Estimates for ideal, clean interfaces

According to ML-r²SCAN+rVV10, R32 Ni3S2(21-31) on P-3m1 Mg3Sb2(10-11) (remark: this method failed a lab check: work of separation) has a work of separation of 0.66 J/m².
At the ML-r²SCAN+rVV10 level, a bcc W (111)/tetragonal Ta2Si (101) stack shows a work of separation of 5.14 J/m².
According to ML-r²SCAN+rVV10, a fcc Cu (100)/cubic MgPd (111) stack has a work of separation of 2.81 J/m².
According to ML-r²SCAN+rVV10, the Na2O (110)–V (110) interface (remark: this method failed a lab check: a work of adhesion's change between two substrates) has a work of separation of 1.77 J/m².
At the ML-r²SCAN+rVV10 level, a zinc-blende AlSb (110)/cubic Rb3AuO (110) stack shows a work of separation of 0.31 J/m².
According to ML-r²SCAN+rVV10, a cubic Nb3Pt (110)/tetragonal TiAl (101) stack has a work of separation of 4.13 J/m².
At the ML-r²SCAN+rVV10 level, a tetragonal CoSn2 (110)/hexagonal GaS (0001) stack (remark: this method failed a lab check: work of separation) shows a work of separation of 0.28 J/m².
At the ML-r²SCAN+rVV10 level, a tetragonal SrGa4 (103)/MAX-phase V2GaC (10-10) stack shows a work of separation of 1.5 J/m².
According to ML-r²SCAN+rVV10, the Mg-terminated MgB2 (0001)–NiAl (110) interface (remark: this method has passed no lab check, and failed one on pairs that react) has a work of separation of 2.56 J/m².
At the ML-r²SCAN+rVV10 level, a tetragonal Sr3Ti2O7 (001)/trigonal ZrSe2 (0001) stack shows a work of separation of 0.45 J/m².
According to ML-r²SCAN+rVV10, an orthorhombic InS (100)/orthorhombic BaTiO3 (100) stack has a work of separation of 0.64 J/m².
At the ML-r²SCAN+rVV10 level, P63/mmc Cr2AlC(0001) on I4/mcm Nb5Si3(110) shows a work of separation of 4.83 J/m².
According to ML-r²SCAN+rVV10, a cubic HoTl (111)/hexagonal BeO (10-10) stack (remark: this method failed a lab check: work of separation) has a work of separation of 1.41 J/m².
At the ML-r²SCAN+rVV10 level, a rhombohedral PdCoO2 (01-12)/2H-AgAlO2 (10-10) stack (remark: this method failed a lab check: work of separation) shows a work of separation of 1.49 J/m².
According to ML-r²SCAN+rVV10, a cubic ScPd3 (110)/tetragonal BaCu2O2 (001) stack (remark: this method failed a lab check: work of separation) has a work of separation of 2.41 J/m².
At the ML-r²SCAN+rVV10 level, a 1T-PtTe2 (0001)/cubic Li2S (111) stack (remark: this method failed a lab check: work of separation) shows a work of separation of 0.4 J/m².
According to ML-r²SCAN+rVV10, a fcc Pd (100)/cubic ScAs (100) stack has a work of separation of 3.26 J/m².
According to ML-r²SCAN+rVV10, a rhombohedral Bi (01-12)/NiAs-type RhTe (10-10) stack has a work of separation of 0.7 J/m².
At the ML-r²SCAN+rVV10 level, a perovskite NdRhO3 (001)/cubic GaAs (110) stack shows a work of separation of 1.67 J/m².
According to ML-r²SCAN+rVV10, a L21 Co2MnAl (100)/cubic YMg (110) stack has a work of separation of 3.21 J/m².
According to ML-r²SCAN+rVV10, an orthorhombic Nb2C (100)/tetragonal GeO2 (100) stack (remark: this method failed a lab check: work of separation) has a work of separation of 2.58 J/m².
At the ML-r²SCAN+rVV10 level, a C15 YNi2 (111)/orthorhombic BaZnF4 (010) stack (remark: this method failed a lab check: work of separation) shows a work of separation of 0.93 J/m².
At the ML-r²SCAN+rVV10 level, an A15 Cr3Si (110)/orthorhombic KAs (001) stack (remark: this method failed a lab check: work of separation) shows a work of separation of 1.7 J/m².
At the ML-r²SCAN+rVV10 level, Li(110) on HfSi(111) (FeB structure) (remark: this method has passed no lab check, and failed one on pairs that react) shows a work of separation of 1.85 J/m².